Wherever a method is named below, the value is a machine-learned estimate of what it would give, not a calculation or measurement. Some random noise has been added.

Applied to a single TeB3V defect in diamond cubic Si, estimated DFT-HSE06 gives the full dissociation energy (cost of separating the cluster into a vacancy and individual dopants, all neutral) as 5.5 eV.
Method: estimated DFT-HSE06; property: E<sub>bind</sub> (neutral defects, energy cost of separating the pair); structure: a nearest-neighbor Sc<sub>Si</sub>–F<sub>Si</sub> pair in silicon (Si); value: about 3.87 eV.
For the pair binding energy for neutral pair from neutral constituents (positive means attraction) for a Se–Mn defect pair (Se<sub>As</sub>–Mn<sub>In</sub>) in CuAu-I ordered InGaAs<sub>2</sub> (ordered alloy), the estimated DFT-HSE06 value is 0.7 eV.
The estimated DFT-HSE06 prediction for the trapping energy (energy released when the neutral cluster binds one more neutral interstitial) of the defect in diamond-cubic Ge (Fd3̄m, cubic) made by adding the titanium interstitial to the Be3V cluster is 2.3 eV.
The interface segregation energy that estimated DFT-r2SCAN assigns to the B_i defect at the Si(111) face beneath a layer of PdCu3 (remark: an idealized interface) is about -2.6 eV.
